Machine-learning estimates, not calculations

{"compound": "rutile GeO2", "space_group": "P42/mnm", "system": "complex of In on the Ge site and interstitial H", "method": "estimated HSE06", "binding energy with the Fermi level at the conduction band's bottom [eV]": 0.56}
{"compound": "zinc-blende GaAs", "system": "substitutional F on the As sublattice paired with Ta at a Ga site", "method": "ML-predicted HSE06", "charge-conserving binding energy for F_As(-2) + Ta_Ga(0) → F_As–Ta_Ga(-2) [eV]": 1.28}
{"compound": "monoclinic ZrO2", "system": "complex of Sn at a site normally held by Zr and a single Sr atom replacing Zr at nearest-neighbour separation", "method": "estimated HSE06", "binding energy (positive if they attract) (Fermi level at the host's own trapped hole's level) [eV]": 0.25}
{"compound": "monoclinic HfO2", "system": "Si in place of one O atom next to a N interstitial", "method": "surrogate HSE06", "binding energy (positive if they attract) (Si_O(+4) + N_i(-1) → Si_O–N_i(+3)) [eV]": 3.99}
{"compound": "HfZrO4", "space_group": "Pc", "system": "Ag_Hf-H_i complex, an ordered alloy", "method": "estimated HSE06", "binding energy (attraction positive) for Ag_Hf(-3) + H_i(-1) → Ag_Hf–H_i(-4) [eV]": 0.12}
{"compound": "bixbyite In2O3", "system": "Ca on In's site next to interstitial F", "method": "ML-HSE06", "energy released by the reaction Ca_In(-1) + F_i(0) → Ca_In–F_i(-1) [eV]": 0.55}
{"compound": "Ge-I", "system": "nickel atom occupying a germanium site paired with an iron interstitial", "method": "surrogate HSE06", "binding energy for E_F pinned at the valence band's top [eV]": 0.6}
{"compound": "wurtzite GaN", "system": "one P atom in place of a host Ga atom immediately neighbouring Ge at a site normally held by Ga", "method": "ML-estimated HSE06", "binding energy (positive if they attract) (Ge_Ga(+1) + P_Ga(0) → Ge_Ga–P_Ga(+1)) [eV]": 0.27}
{"compound": "InGaZnO4", "space_group": "P2/m", "system": "Sr_Ga substitution beside aluminum in place of one gallium atom, an ordered alloy", "method": "surrogate HSE06", "binding energy of the complex formed via Al_Ga(0) + Sr_Ga(+1) → Al_Ga–Sr_Ga(+1) [eV]": 0.14}
{"compound": "α-quartz SiO2", "space_group": "P3221", "system": "Mg in place of one Si atom beside Cd substituting for Si", "method": "estimated HSE06", "binding energy for Cd_Si(0) + Mg_Si(0) → Cd_Si–Mg_Si(0) [eV]": 3.23}
{"compound": "wurtzite AlN", "system": "Si on the N site next to Y in place of one Al atom", "method": "ML-predicted HSE06", "binding energy of the complex formed via Si_N(+2) + Y_Al(0) → Si_N–Y_Al(+2) [eV]": 0.85}
{"compound": "β-Si3N4", "space_group": "P63/m", "system": "first-neighbour pair formed by P on the N sublattice and an extra O atom between lattice sites", "method": "ML-estimated HSE06", "neutral binding energy [eV]": 2.16}